Properties predicted by machine learning for materials that may not exist (not simulated directly):

1. Nb3Ge5 (niobium germanide) in I-42m: ML-r2SCAN elastic shear modulus 99 GPa
2. TlNb6Se8 in P-3: ML-r2SCAN unscreened plasma frequency 1.95 eV
3. TiAl3 on AlN(000-1): ML-r2SCAN interface energy per unit area 1.80 J m-2
4. 4H-SiC covered by a-Si0.7La0.3O1.35N0.34: ML-r2SCAN with hybrid band edges (remark: a learned potential made the glass; this method failed a lab check) CBM of the insulator relative to the semiconductor 1.97 eV